Machine-learning estimates, not calculations

[ML-estimated r2SCAN+rVV10] hexagonal NbN(10-10) on CoSi2(111): work of separation (WoS) = 1.94 J/m^2